Machine-learning estimates, not calculations

Calculations on monoclinic CuAl(001)/hexagonal NbSi2(10-10) with ML-r2SCAN+rVV10 yield a work of separation of 3.23 J/m². Calculations on Fm-3m Mg2Ge(110) on Fm-3m RbCl(100) with ML-r2SCAN+rVV10 yield a work of separation of 0.34 J/m².